Sr2CoGa [R3m] by ML-r²SCAN+rVV10 → ε2 at 1.5 eV excluding the intraband (Drude) term 15
hexagonal LaMg₇ [#187] by ML-r2SCAN meta-GGA → ε2 at 1.5 eV excluding the intraband (Drude) term 28